| Compound | Space group | Case | Theory | net moment change [μ_B] |
|---|---|---|---|---|
| bilayer iridate Ir2O7Sr3 | I4/mmm, No. 139 | neutral iridium vacancy defect (Vac_{Ir}), Ir-rich | ML-r2SCAN | 2.90 |
| Mn2Pd9V | P4/mmm, No. 123 | neutral vanadium vacancy defect (Va_{V}), V-rich | ML-r2SCAN | 1.66 |
| tin diselenide (SnSe2) | I-42d, No. 122 | neutral selenium vacancy defect (Vac_{Se}), Se-rich | ML-r2SCAN+rVV10 | 0.01 |
| lanthanum orthoantimonate (LaSbO4) | C2/c, No. 15 | neutral antimony vacancy defect (Vac_{Sb}), Sb-rich | ML-r2SCAN | 1.01 |
| B2Ni5Pt | I4/mcm, No. 140 | neutral nickel vacancy defect (Vac_{Ni}), Ni-rich | ML-r2SCAN | 0.00 |
| strontium zinc niobate (Sr3ZnNb2O9) | P-3m1, No. 164 | neutral oxygen vacancy defect (Vac_{O}), O-rich | ML-r2SCAN | 0.00 |
| B2Br2I2O12Sr5 | P-1, No. 2 | neutral bromine vacancy defect (Vac_{Br}), Br-rich | ML-r2SCAN | 1.02 |
| CoLi2O6Si2 | Fdd2, No. 43 | neutral oxygen vacancy defect (Vac_{O}), O-rich | ML-r2SCAN+U | 0.00 |
| Sc21Ni8Mo3C32 | P-6m2 | neutral Ni vacancy, Ni-rich | ML-r2SCAN | 0.00 |
| Ba2Co2F9 | Pnma, No. 62 | neutral barium vacancy defect (Vac_{Ba}), Ba-rich | ML-r2SCAN | 0.77 |
| Bi5Cr4Gd3O25Pt2 | P2/m, No. 10 | neutral gadolinium vacancy defect (Vac_{Gd}), Gd-rich | ML-r2SCAN+U | -2.22 |
| Fe4MoNi5 | P4/mmm, No. 123 | neutral nickel vacancy defect (Vac_{Ni}), Ni-rich | ML-r2SCAN | 0.14 |
| phosphorus trioxide (P2O3) | Iba2, No. 45 | neutral oxygen vacancy defect (Vac_{O}), O-rich | ML-r2SCAN+U | 0.00 |
| Mg2TaIr5B2 | P4/mbm | neutral B vacancy, B-rich | ML-r2SCAN | 0.01 |
| Al4Bi2O9 | Pbam, No. 55 | neutral oxygen vacancy defect (Vac_{O}), O-rich | ML-r2SCAN | 0.00 |
| BaBr4CuO12 | Pmn21, No. 31 | neutral bromine vacancy defect (Vac_{Br}), Br-rich | ML-r2SCAN | 0.85 |